orthorhombic Au3Ga2 intermetallic in Pmma
functional: ML-DFT (r2SCAN)
heat of formation: -0.1 eV per atom

CsK2PdO2 in Pnnm
functional: ML-r²SCAN+rVV10
heat of formation: -1.1 eV per atom

orthorhombic thorium tantalum nitride ThTaN3 in Pnma
functional: ML-DFT (r2SCAN)
heat of formation: -1.7 eV per atom

tetragonal V2Mn2Au intermetallic in I4mm
functional: ML-DFT (r2SCAN)
heat of formation: -0.2 eV per atom

TlIn2S4 in Fd-3m
functional: ML-r²SCAN+rVV10
heat of formation: -0.6 eV per atom

Gd16Ir4Na4O in F-43m
functional: ML-DFT (r2SCAN)
heat of formation: -0.5 eV per atom

hexagonal potassium thallium bismuth arsenide K3Tl2BiAs2 in P-6m2
functional: ML-r²SCAN+rVV10
heat of formation: -0.4 eV per atom

triclinic AlBe2MnO9Ti3 in P-1
functional: ML-r²SCAN+U
heat of formation: -3.0 eV per atom

PbTi2O6 in C2/m
functional: ML-DFT (r2SCAN)
heat of formation: -2.5 eV per atom

tetragonal barium nickel titanium oxide Ba2NiTiO5 in P4/mmm
functional: ML-r²SCAN+rVV10
heat of formation: -2.8 eV per atom

rhombohedral cesium aluminum neptunium sulfide Cs4Al3NpS8 in R-3m
functional: ML-r²SCAN+rVV10
heat of formation: -1.6 eV per atom

trigonal BPt6SiSr2 in P-3m1
functional: ML-DFT (r2SCAN)
heat of formation: -0.8 eV per atom

orthorhombic Bi4ClI3O4 in Amm2
functional: ML-hybrid DFT (HSE06)
heat of formation: -1.0 eV per atom

triclinic InO14P2Sb3 in P1
functional: ML-r²SCAN+rVV10
heat of formation: -1.9 eV per atom

C10H10Cl4I2N2O2U in C2/m
functional: ML-r²SCAN+rVV10
heat of formation: -0.5 eV per atom

hexagonal AlCa16Hf3N4 in P-62m
functional: ML-DFT (r2SCAN)
heat of formation: -0.5 eV per atom

CoNi2Rh in Ama2
functional: ML-DFT (r2SCAN)
heat of formation: 0.0 eV per atom

orthorhombic Ge6Ra4S5Te5 in Aem2
functional: ML-optB86b-vdW
heat of formation: -0.9 eV per atom

orthorhombic Ba6GeS14Sc2Y2 in Imma
functional: ML-DFT (r2SCAN)
heat of formation: -2.2 eV per atom

tetragonal K2SiTe4Zn in I-4
functional: ML-DFT (r2SCAN)
heat of formation: -0.7 eV per atom

monoclinic MnRh2Sb2Se2 in C2/m
functional: ML-DFT (r2SCAN)
heat of formation: -0.5 eV per atom

Zr3Ru5Ge2 in P4/mbm
functional: ML-DFT (r2SCAN)
heat of formation: -0.6 eV per atom

orthorhombic calcium thorium telluride Ca2ThTe4 in Cmmm
functional: ML-r²SCAN+rVV10
heat of formation: -1.7 eV per atom

trigonal Ag3Al2BNi6O12 in P3121
functional: ML-hybrid DFT (HSE06)
heat of formation: -1.5 eV per atom

orthorhombic V2Ni3La intermetallic in Cmmm
functional: ML-DFT (r2SCAN)
heat of formation: -0.1 eV per atom

orthorhombic potassium rubidium phosphide KRbP3 in Fmmm
functional: ML-r²SCAN+rVV10
heat of formation: -0.5 eV per atom

monoclinic Al6Ca2GaPdSc2 in Cm
functional: ML-DFT (r2SCAN)
heat of formation: -0.5 eV per atom

orthorhombic manganese vanadium gallium germanide Mn3V4Ga2Ge in Cmce
functional: ML-DFT (r2SCAN)
heat of formation: -0.3 eV per atom

NaReSiO6 in P21/c
functional: ML-hybrid DFT (HSE06)
heat of formation: -2.1 eV per atom

tetragonal H6Hf4O5 in P4/mmm
functional: ML-r²SCAN+rVV10
heat of formation: -2.0 eV per atom

rhombohedral F12La7Te in R-3
functional: ML-r²SCAN+rVV10
heat of formation: -3.6 eV per atom

monoclinic AgBa3FO6W in P21
functional: ML-DFT (r2SCAN)
heat of formation: -2.7 eV per atom